Estimates for ideal, clean interfaces

estimated r2SCAN+rVV10 gives a CoGa3(111)/V2GaC(0001) junction a W_sep of 4.13 J m⁻².